## Cr3CuAs (space group Cmcm), (130) surface
ML-BEEF-vdW, on RPBE's structures results
BEEF-vdW oxygen adsorption energy E_ads: -0.99 eV